Neural-network predictions for materials that may not exist (not simulated directly)

Q: What does ML-r2SCAN shifted to the HSE06 gap give for Sm3CoGeS7 (space group P63)?
A: The direct absorption onset at α = 10 μm⁻¹ is 2.98 eV.

Task: estimate the ML-r2SCAN shifted to the HSE06 gap result for cubic K6MgF8 (space group Fm-3m).
Answer: direct absorption onset at α = 10 μm⁻¹ 9.07 eV

Q: What does ML-r2SCAN+rVV10 shifted to the HSE06 gap give for orthorhombic KLiBr2 (space group Cmcm)?
A: The direct absorption onset at α = 10 μm⁻¹ is 6.61 eV.

Task: estimate the ML-r2SCAN shifted to the HSE06 gap result for monoclinic SrZnSn2S6 (space group C2/c).
Answer: direct absorption onset at α = 10 μm⁻¹ 3.18 eV

Task: estimate the ML-r2SCAN+rVV10 shifted to the HSE06 gap result for Nd3AsTe3 (space group I4132).
Answer: direct absorption onset at α = 10 μm⁻¹ 1.72 eV

Q: What does ML-r2SCAN shifted to the HSE06 gap give for monoclinic K2Pt(CIn)4Br2 (space group P2_1/c)?
A: The direct absorption onset at α = 10 μm⁻¹ is 1.95 eV.

Task: estimate the ML-r2SCAN+rVV10 shifted to the HSE06 gap result for CsRb2CdCl5 (space group Immm).
Answer: direct absorption onset at α = 10 μm⁻¹ 5.98 eV

Task: estimate the ML-r2SCAN+rVV10 shifted to the HSE06 gap result for tetragonal In2Se2Te (space group I4_1md).
Answer: direct absorption onset at α = 10 μm⁻¹ 3.01 eV

Task: estimate the ML-r2SCAN shifted to the HSE06 gap result for trigonal EuGeSbO6 (space group P-31c).
Answer: direct absorption onset at α = 10 μm⁻¹ 3.46 eV

Task: estimate the ML-r2SCAN+rVV10 shifted to the HSE06 gap result for monoclinic Cs4Pu4Tl4Te3S9 (space group C2/c).
Answer: direct absorption onset at α = 10 μm⁻¹ 1.61 eV

Q: What does ML-r2SCAN+rVV10 shifted to the HSE06 gap give for monoclinic Cd(SH)Br (space group C2/m)?
A: The direct absorption onset at α = 10 μm⁻¹ is 4.60 eV.

Task: estimate the ML-r2SCAN+rVV10 shifted to the HSE06 gap result for orthorhombic LiAuNpI3 (space group Cmcm).
Answer: direct absorption onset at α = 10 μm⁻¹ 2.84 eV

Task: estimate the ML-r2SCAN+rVV10 shifted to the HSE06 gap result for tetragonal BiIn2Te4 (space group P4/nnc).
Answer: direct absorption onset at α = 10 μm⁻¹ 2.14 eV

Q: What does ML-r2SCAN shifted to the HSE06 gap + spin-orbit coupling give for hexagonal yttrium heptatantalate (space group P-6c2)?
A: The direct absorption onset at α = 10 μm⁻¹ is 4.84 eV.

Q: What does ML-r2SCAN+rVV10 shifted to the HSE06 gap give for monoclinic La(OH)2Cl (space group P2_1)?
A: The direct absorption onset at α = 10 μm⁻¹ is 7.04 eV.

Task: estimate the ML-r2SCAN+U shifted to the HSE06 gap result for cubic Ba2ScUO6 (space group Fm-3m).
Answer: direct absorption onset at α = 10 μm⁻¹ 5.61 eV